Approximate values from a learned model for known or invented materials (not first-principles results)

[ML-r2SCAN] a-SrSiTiOx (Sr:Si:Ti = 43:41:16) (remark: a learned potential made the glass): E_form = -3.2 eV/atom
[ML-r2SCAN] IrPd gate on Al2O3, with 2 O/nm² at the interface (remark: a learned potential made the glass; this method failed a lab check): effective work function = 5.4 eV
[ML-r²SCAN+rVV10] Ba2ZnN2(101) on top of Pd16S7(110) (remark: this method failed a lab check): work per unit area to separate the interface into two free surfaces = 2.0 J/m²
[ML-HSE06 with spin–orbit coupling] interface of In0.1875Al0.3125Ga0.5N with Al0.5625Ga0.4375N, pseudomorphic on ZnO(10−10) (remark: this method failed a lab check): Ev(In0.1875Al0.3125Ga0.5N) - Ev(Al0.5625Ga0.4375N) = 0.2 eV
[ML-r2SCAN] tetragonal C2 Li1 N7 Na4 (I4/mmm): static k value = 9
[ML-r²SCAN+rVV10 with HSE06 band edges] RbAlF4(001) on B6O(01-12): Ev(RbAlF4) - Ev(B6O) = -1.2 eV
[ML-r²SCAN+rVV10] In(101) in contact with bixbyite-structured Sc2O3(110) (remark: this method failed a lab check): reversible work per unit area to separate the interface into two free surfaces = 0.7 J/m²
[ML-r2SCAN] a-ZrHfYTiOx (Zr:Hf:Y:Ti = 63:17:16:4) (remark: a learned potential made the glass): εs = 23
[ML-r²SCAN+rVV10] a-AlHfLaOx (Al:Hf:La = 54:23:23) (remark: a learned potential made the glass): ρ = 5.6 g cm⁻³
[ML-r²SCAN+rVV10] PuSnS4 (R32): static k value = 18
[ML-r2SCAN] cubic Ba2 Ge1 O6 Ti1 (Fm-3m), neutral O vacancy defect, O-rich: formation enthalpy = 4.9 eV
[ML-r2SCAN] Na3LuSc2(P2S6)3 (P21): ε∞ (r2SCAN) = 4.8